Approximate values: calculated results with some random noise added.

We consider the complex formed by a La-on-Ca substitution and a F interstitial in CaF2 (Fm-3m, no. 225), for which the approximate DFT-HSE06 E_bind (positive means attraction) for La_Ca (q = +1) + F_i (q = -1) -> (La_Ca-F_i) (q = 0) is about 0.82 eV.
Note on a Mg-vacancy complex in cubic diamond (C): E_bind (positive means attraction) for Mg_C (q = -1) + V_C (q = 0) -> (Mg_C-V_C) (q = -1) with approximate DFT-HSE06 is about 8.9 eV.
With exchange and correlation described by approximate DFT-HSE06, the E_bind (positive means attraction) for n-type limit, EF = Ec for the complex formed by a Ga-on-In substitution and a Ti-on-In substitution in bixbyite In2O3 is -0.3 eV.
When the complex formed by an Al-on-Zr substitution and a C-on-O substitution in ordered Hf0.5Zr0.5O2 (Pc, no. 7, an ordered alloy) (remark: the host may rearrange around C_O(+4)) is treated with approximate DFT-r2SCAN, the E_bind (positive means attraction) for Al_Zr (q = -1) + C_O (q = +4) -> (Al_Zr-C_O) (q = +3) is 2.9 eV.
Note that the approximate PBE0 E_bind (positive means attraction) for F_O (q = +1) + Ge_Si (q = 0) -> (F_O-Ge_Si) (q = +1) for the complex formed by a F-on-O substitution and a Ge-on-Si substitution in quartz (SiO2) (P3_221, no. 154) is about -0.22 eV.
According to approximate DFT-HSE06, the E_bind (positive means attraction) for n-type limit, EF = Ec for the complex formed by a Be-on-Al substitution and a Li-on-Al substitution in wurtzite AlN (P6_3mc, no. 186) equals about -1.16 eV.
